Calculated results with some random noise added

## monoclinic HfO2, Sc-on-Hf substitution in the first coordination shell of a vacant O site
approximate HSE06 results
remark: at or just beyond a band edge in HSE06
transition level above valence band (-2/-3): 5.74 eV